{"formula": "Rb2Cr2O7", "sg": "P21/c", "xc": "ML-r2SCANh", "density [g/cm³]": 3.34}
{"formula": "MgZn2Cd3Te6", "sg": "P43", "xc": "ML-r2SCAN+rVV10 shifted to the HSE06 gap", "refractive index at 589 nm (along c)": 2.97}
{"formula": "ordered K0.5Rb1.5ThTe2.25Se0.75", "sg": "P-1", "xc": "ML-r2SCAN + SOC", "conduction spin splitting [meV]": 0.0}
{"formula": "Sn2VO4F", "sg": "P21", "xc": "ML-r2SCAN+rVV10", "magnetisation [T]": 0.053}
{"formula": "Ga6O8(O2)", "sg": "C2/m", "xc": "ML-r2SCANh", "predicted band gap with spin-orbit coupling [eV]": 3.95}
{"formula": "InSi2Bi", "sg": "I4/mmm", "xc": "ML-r2SCAN+rVV10", "rms Fermi velocity [×10⁵ m/s]": 10.1}
{"formula": "Mg2Ge3B15Sb3N15", "sg": "P3", "case": "neutral N vacancy defect (Vac_N)", "xc": "ML-r²SCAN", "change of the net moment by a vacancy [μB]": 0.012}
{"formula": "Li2AlIn11Se18", "sg": "P1", "xc": "ML-r²SCAN", "total infrared intensity [km/mol]": 4662}